Surrogate-model predictions

ML-estimated r2SCAN+rVV10 predicts that a trigonal hafnium ditelluride (0001)/tetragonal pentatantalum trisilicide (110) junction has a separation work of 1.56 J/m².